Calculated results with some random noise added

{"compound": "wurtzite ZnO", "space_group": "P63mc", "system": "S on O's site next to Si on Zn's site", "method": "approximate hybrid DFT (HSE06)", "Eb for Fermi energy at the conduction band edge (isolated defects minus complex) [eV]": -0.22}
{"compound": "beta-Ga2O3", "space_group": "C2/m", "system": "Fe on Ga's site next to Sn on Ga's site", "method": "approximate hybrid DFT (HSE06)", "Eb for (Fe_Ga-Sn_Ga)⁺¹ from Fe_Ga⁰ + Sn_Ga⁺¹ (isolated defects minus complex) [eV]": -0.03}
{"compound": "HfZrO4", "space_group": "Pc", "system": "Sr on Hf's site next to a vacancy of O, an ordered alloy", "method": "approximate hybrid DFT (HSE06)", "remark": "the host may rearrange around Sr_Hf–v_O(+2)", "Eb for (Sr_Hf-V_O)⁺² from Sr_Hf⁰ + V_O⁺² (isolated defects minus complex) [eV]": 1.21}
{"compound": "zinc-blende GaAs", "space_group": "F-43m", "system": "Ga on As's site next to a vacancy of As", "method": "approximate hybrid DFT (HSE06)", "remark": "Ga_As–v_As can rearrange into a lower defect; v_As can rearrange into a lower defect", "Eb for (Ga_As-V_As)⁺² from Ga_As⁺¹ + V_As⁺¹ (isolated defects minus complex) [eV]": 1.08}
{"compound": "4H-SiC", "space_group": "P6₃mc, no. 186", "system": "Nᵢ-F_C associate", "method": "approximate hybrid DFT (HSE06)", "remark": "F_C–N_i(+2) can rearrange into a lower defect; F_C–N_i can rearrange into a lower defect; N_i can rearrange into a lower defect", "Eb for (F_C-Nᵢ)⁺² from F_C⁺² + Nᵢ⁰ (isolated defects minus complex) [eV]": 3.24}
{"compound": "monoclinic HfO2", "space_group": "P21/c", "system": "Al on Hf's site next to Lu on Hf's site", "method": "approximate hybrid DFT (HSE06)", "remark": "the host may rearrange around Al_Hf–Lu_Hf(0)", "Eb for neutral defects (isolated defects minus complex) [eV]": 1.78}
{"compound": "cubic ZnS", "system": "V_Zn-Cl_S associate", "method": "approximate hybrid DFT (HSE06)", "Eb for neutral defects (isolated defects minus complex) [eV]": 3.5}
{"compound": "wurtzite GaN", "space_group": "P63mc", "system": "As on N's site next to interstitial Be", "method": "approximate hybrid DFT (HSE06)", "Eb for (As_N-Beᵢ)⁺² from As_N⁰ + Beᵢ⁺² (isolated defects minus complex) [eV]": -0.14}
{"compound": "sapphire (Al₂O₃)", "system": "V_Al-Zn_Al associate", "method": "approximate hybrid DFT (HSE06)", "remark": "Zn_Al–v_Al(-4) may not be converged; Zn_Al–v_Al can rearrange into a lower defect; v_Al can rearrange into a lower defect", "Eb for (Zn_Al-V_Al)⁻⁴ from Zn_Al⁻¹ + V_Al⁻³ (isolated defects minus complex) [eV]": -1.1}
{"compound": "2H-AlN", "system": "Zr_Al-O_N associate", "method": "approximate hybrid DFT (HSE06)", "Eb for (O_N-Zr_Al)⁻² from O_N⁻¹ + Zr_Al⁻¹ (isolated defects minus complex) [eV]": 1.59}
{"compound": "c-Si", "system": "Siᵢ-Ga_Si associate", "method": "approximate hybrid DFT (HSE06)", "remark": "Ga_Si–Si_i(+1) has rearranged away from the named sites", "Eb for neutral defects (isolated defects minus complex) [eV]": 1.73}
{"compound": "h-BN", "system": "V_N-C_N associate", "method": "approximate hybrid DFT (HSE06)", "remark": "C_N–v_N(0) has rearranged away from the named sites", "Eb for Fermi energy at mid-gap (isolated defects minus complex) [eV]": 1.94}
{"compound": "cubic CaF₂", "space_group": "Fm3̄m, no. 225", "system": "Na_Ca-Na_Ca associate", "method": "approximate hybrid DFT (HSE06)", "Eb for (Na_Ca-Na_Ca)⁻² from Na_Ca⁻¹ + Na_Ca⁻¹ (isolated defects minus complex) [eV]": -0.52}
{"compound": "cassiterite (SnO₂)", "system": "Hᵢ-Hᵢ associate", "method": "approximate hybrid DFT (HSE06)", "Eb for Fermi energy at mid-gap (isolated defects minus complex) [eV]": -0.34}
{"compound": "monoclinic ZrO2", "space_group": "P21/c", "system": "Sc on Zr's site next to interstitial F", "method": "approximate hybrid DFT (HSE06)", "remark": "Sc_Zr–F_i(0) can rearrange into a lower defect; the host may rearrange around Sc_Zr–F_i(0); Sc_Zr–F_i can rearrange into a lower defect; the host may rearrange around F_i(0); F_i can rearrange into a lower defect", "Eb for neutral defects (isolated defects minus complex) [eV]": 1.82}
{"compound": "bixbyite In₂O₃", "space_group": "Ia3̄, no. 206", "system": "N_O-Ga_In associate", "method": "approximate hybrid DFT (HSE06)", "Eb for (Ga_In-N_O)⁺² from Ga_In⁰ + N_O⁺² (isolated defects minus complex) [eV]": 0.68}
{"compound": "bixbyite Sc₂O₃", "system": "Hᵢ-Hᵢ associate", "method": "approximate hybrid DFT (HSE06)", "Eb for (Hᵢ-Hᵢ)⁰ from Hᵢ⁻¹ + Hᵢ⁺¹ (isolated defects minus complex) [eV]": 0.73}
{"compound": "diamond (C)", "system": "O_C-Mg_C associate", "method": "approximate hybrid DFT (HSE06)", "Eb for (Mg_C-O_C)⁺¹ from Mg_C⁰ + O_C⁺¹ (isolated defects minus complex) [eV]": 5.22}
{"compound": "2H-MoS₂", "system": "V_Mo-Ta_Mo associate", "method": "approximate hybrid DFT (HSE06)", "remark": "Ta_Mo–v_Mo(-3) may not be converged", "Eb for (Ta_Mo-V_Mo)⁻³ from Ta_Mo⁻¹ + V_Mo⁻² (isolated defects minus complex) [eV]": -0.83}
{"compound": "monoclinic InGaZnO₄", "space_group": "P2/m, no. 10", "system": "Zn_Ga-N_O associate, atomically ordered alloy", "method": "approximate hybrid DFT (HSE06)", "remark": "the host may rearrange around N_O–Zn_Ga(+4); N_O–Zn_Ga(+4) may not be converged; N_O(+4) may not be converged", "Eb for (N_O-Zn_Ga)⁺⁴ from N_O⁺⁴ + Zn_Ga⁰ (isolated defects minus complex) [eV]": 1.5}
{"compound": "low quartz (SiO₂)", "system": "Fᵢ-N_O associate", "method": "approximate hybrid DFT (HSE06)", "remark": "N_O–F_i can rearrange into a lower defect; F_i can rearrange into a lower defect", "Eb for (N_O-Fᵢ)⁻¹ from N_O⁰ + Fᵢ⁻¹ (isolated defects minus complex) [eV]": 0.1}
{"compound": "cubic MgO", "space_group": "Fm3̄m, no. 225", "system": "Ga_Mg-Ga_Mg associate", "method": "approximate hybrid DFT (HSE06)", "Eb for (Ga_Mg-Ga_Mg)⁺² from Ga_Mg⁺¹ + Ga_Mg⁺¹ (isolated defects minus complex) [eV]": -0.83}
{"compound": "zincblende ZnSe", "space_group": "F4̄3m, no. 216", "system": "Cl_Se-Al_Zn associate", "method": "approximate hybrid DFT (HSE06)", "Eb for (Al_Zn-Cl_Se)⁺² from Al_Zn⁺¹ + Cl_Se⁺¹ (isolated defects minus complex) [eV]": -0.59}
{"compound": "rutile GeO₂", "system": "Al_Ge-Al_Ge associate", "method": "approximate hybrid DFT (HSE06)", "Eb for Fermi energy at the conduction band edge (isolated defects minus complex) [eV]": 0.01}